Estimates, from a fitted model

Columns: ML-estimated band gap [eV]; ML-estimated thermal conductivity [W/(m K)]; ML-estimated highest optical phonon frequency [cm-1]; ML-estimated bulk modulus [GPa]; ML-estimated high-frequency dielectric constant
Rb2AgSbBr6 | 2.14 0.407 190 22.2 4.75
Ba2TeSe (#186) | 3.18 3.30 130 35.5 5.1
RbSrCBr3F | 4.34 0.55 1000 16.4 2.83
V3Se5 | 0.33 2.21 310 68 15.3
La0.7Ni2B0.3CoO5 | 1.81 2.98 880 169 5.01
AgH2C3S0.7Se0.3 | 2.63 1.35 3100 16.6 4.30
Cs2Hg0.9Cd0.1Sb4S8 | 2.06 0.54 360 21.2 6.8
Sn0.9Pd0.1O2 (#136) | 3.27 41.5 790 210 4.27
Zn3PAs | 0.98 2.70 330 68 12.1
MoK4O5 | 3.43 1.55 800 36.3 2.89
Y0.76Al0.24N | 2.31 4.06 650 158 6.7
ZrHo2S5 | 1.54 1.54 380 90 8.3
AgTlAsI2F9 | 2.67 0.486 630 22.8 2.97
EuS0.9Se0.1 | 1.73 2.58 210 59 5.8
AgIn2PS2 | 1.51 1.42 370 55 7.0
Sb2Bi4Pb4O13 | 2.59 1.03 650 37.7 5.8
K3SmP0.84As1.16S8 | 2.46 0.81 550 20.0 4.25
HgIF | 2.68 0.63 330 26.6 4.93
BaSb1.95P0.05Se4 | 1.32 0.62 260 24.3 9.3
FeSm13Rb10S26 | 2.02 1.19 310 44.7 4.71
NaYSnS4 | 2.43 1.56 360 37.5 5.00
La5As2S8.31O0.69Cl3 | 2.90 0.98 480 49.2 5.5
K3ScBr6 | 4.02 0.86 250 14.5 2.83
NaIrSi2O6 | 3.04 6.1 1000 123 3.45
Er2Se0.6S2.4 | 2.58 2.34 310 71 6.1
Ca7Sn5S15 | 1.94 1.58 340 44.7 5.6
AsK0.9Na0.1Se2 | 1.89 0.80 280 16.2 5.9
CaMg2Ga2N4 | 3.08 4.72 740 128 5.00
La8Cl2O11 | 5.17 3.12 510 93 3.95
ZnBa2O2Br2 (#139) | 3.60 1.34 440 44.5 3.76
PrI3O12 | 3.40 1.98 890 47.6 3.50
Zn2Cs2S3 | 3.96 0.94 370 28.2 4.08